ML estimates for known or invented materials:

Pnma Ru4Si3(001) on Cmcm Fe3Al2Si4(010)
functional: ML-r²SCAN+rVV10
remark: this method failed a lab check
work of separation W_sep: 4.03 J m-2

monolayer InSe on TiSe2
functional: ML-r²SCAN+rVV10 with HSE06 band edges
remark: this method failed a lab check
n-SBH: 1.34 eV

MnV3Se6 in R3, neutral vacancy on the vanadium sublattice (v(V)), V-rich
functional: ML-r²SCAN
defect formation enthalpy ΔH_f: 2.72 eV

Mn3Si2 in P4/mbm, (100)-oriented surface
functional: ML-r²SCAN
WF: 4.19 eV

Cr3Hf gate on a-SiO2
functional: ML-r²SCAN
remark: a learned potential made the glass; this method failed a lab check
effective gate work function φ_m,eff: 3.79 eV

C10H5FO3 in P-1, (-113)-oriented surface, from the bulk band edges
functional: ML-r²SCAN+rVV10
ionization energy: 5.98 eV

La2B3Cl in Fd-3m
functional: ML-r²SCAN
compression modulus: 80 GPa

MgZnB4O8 in R3m
functional: an ML model of an optimally tuned hybrid with spin-orbit coupling
predicted E_g: 8.67 eV

NaScSn2Cl8 in P2/m
functional: ML-r²SCAN+rVV10
average electron effective mass: 2.04 mₑ

MgV2O6 (magnesium metavanadate) in P-31m
functional: ML-HSE
optical dielectric constant: 6.13

ZnAlPS in Cc, interstitial S
functional: ML-r²SCAN with HSE06 band edges
remark: further charges may be stable
(0/+) defect level above the top of the valence band: 0.68 eV

Ba4Ge5Si2 in P2/m
functional: ML-r²SCAN
compression modulus: 43.7 GPa

Hf5C4Se in C2/m, (010)-oriented surface
functional: ML-r²SCAN
WF: 3.34 eV

TlGe2CrO6 in R3
functional: ML-r²SCAN+U
formation enthalpy: -1.82 eV per atom

amorphous W59Al21In20 oxide
functional: ML-r²SCAN with HSE06's shift
remark: a learned potential made the glass; this method failed a lab check
predicted E_g (Tauc): 4.21 eV

ZnSiSb2 in Pmn21
functional: ML-r²SCAN+D4
compression modulus: 56 GPa

melt-quenched amorphous 81.7ZnO–7.5In2O3–10.8SnO2 (mol%)
functional: ML-r²SCAN
remark: a learned potential made the glass
static k value: 13.7

IrMg gate on a-HfO2
functional: ML-r²SCAN
remark: a learned potential made the glass; this method failed a lab check
effective gate work function φ_m,eff: 3.51 eV

VSe2/ML SnSe2
functional: ML-r²SCAN+rVV10
rigid work of separation: 0.25 J m-2

ScPSe2O2 in P-1, (001) surface, from the bulk band edges
functional: ML-HSE
ionization energy: 6.72 eV

MoIr/AlN(000-1) interface
functional: ML-r²SCAN
specific interface energy γ_i: 2.72 J m-2

SrPd2Ga2 in P4/nmm
functional: ML-r²SCAN
formation enthalpy: -0.75 eV per atom

In0.125Ga0.875As0.375Sb0.625/AlAs0.75Sb0.25 heterojunction, strained to In0.375Al0.625As (001)
functional: ML-HSE06 with spin–orbit coupling
remark: this method failed a lab check
conduction-band offset (second layer minus the first layer): 0.15 eV

amorphous Nb94Al6 oxynitride with 50% N
functional: ML-r²SCAN
remark: a learned potential made the glass
static k value: 30.9